compound & theory & remark & effective work function [eV] \\
\hline
Tc3Si on amorphous HfO2 & ML-r2SCAN & a learned potential made the glass; this method failed a lab check & 4.12 \\